Crystal; Space group; System; Theory; Remark; Result
amorphous Se-S-Sn-Si (13 at.% S, 11 at.% Sn and 6 at.% Si, balance Se); -; -; ML-r2SCAN; a learned potential made the glass; static dielectric constant ε_0 8.6
TiSe2/MoSi2N4 monolayer contact; -; -; ML-r2SCAN+rVV10 with HSE06 band edges; this method failed a lab check; n-type Schottky barrier height 1.79 eV
Sc4Ga2As3N3; Cm; at 300 K; ML-r2SCAN; -; isotopically pure κ_ph 5.9 W/(m·K)
ErScCCl2; P3m1, trigonal; -; ML-HSE06; 4f levels left out; estimated E_gap 1.64 eV
bilayer KC2H3O3; -; -; ML-r2SCAN+rVV10; this method failed a lab check; interfacial work of separation 0.223 J m⁻²
sodium praseodymium telluride (NaPrTe2); Fd-3m, cubic; Mg at the Na position (MgNa); ML-HSE06; "further charges may be stable; 4f levels left out"; transition level ε(+/0) measured from the VBM 1.59 eV
BaRa3Br2O2F2; P3m1, trigonal; -; ML-r2SCAN+rVV10; -; hole effective mass m_p* 8.0 m₀
BAs (001) covered by AuCu3; -; -; ML-r2SCAN; -; specific interface energy γ_i 0.95 J m⁻²